Surrogate-model predictions

At the surrogate HSE06 level, an interstitial Li atom next to one Si atom in place of a host Hf atom in monoclinic HfO2 [P21/c] (remark: shallow levels aren't counted) shows a ε(0/-1) referenced to the valence band edge of 4.63 eV.